These calculated values have been blurred a little, so none is exact

{"compound": "hexagonal boron nitride", "system": "interstitial Be (Beᵢ) diffusion, q=+2", "method": "approximate r2SCAN", "migration barrier in the (0 0 1) plane [eV]": 0.38}
{"compound": "β-gallium(III) oxide", "system": "vacancy-assisted diffusion of substitutional Al on Ga sites, q=-3", "method": "approximate r2SCAN", "remark": "r2SCAN's barrier changed by -0.31 eV from the smaller supercell to the larger, so it may not be converged in the cell's size", "migration energy (E_m) parallel to [0 1 0] [eV]": 2.37}